Surrogate-model predictions

hexagonal Pt2Si3 (0001) on top of tetragonal TaTe4 (100) was studied in surrogate r2SCAN+rVV10, where its W_sep equals 1.02 J m-2.

Within surrogate r2SCAN+rVV10, P4/mbm Nb3B2(111) on P-31m Ta2N(0001) is found to have a W_sep of 5.62 J m-2.

Within surrogate r2SCAN+rVV10, orthorhombic PdGe (111) on top of trigonal MgBr2 (0001) (remark: this method failed a lab check: work of separation) is found to have a W_sep of 0.42 J m-2.

fcc Al (110) on top of rhombohedral AlF3 (01-12) was studied in surrogate r2SCAN+rVV10 (remark: this method failed a lab check: work of separation), where its W_sep equals 0.42 J m-2.

β-TeO3 (0001) on top of cubic Rb2Se (111) was studied in surrogate r2SCAN+rVV10, where its W_sep equals 0.84 J m-2.

TiSi2-type RuAl2 (111) on top of rhombohedral KErTe2 (10-14) was studied in surrogate r2SCAN+rVV10, where its W_sep equals 0.94 J m-2.

Within surrogate r2SCAN+rVV10, rhombohedral BiI3 (0001) on top of cubic BeSe (111)A is found to have a W_sep of 0.33 J m-2.

P42/n Zr3Si(100) on Cmc21 MoP2(021) was studied in surrogate r2SCAN+rVV10, where its W_sep equals 3.35 J m-2.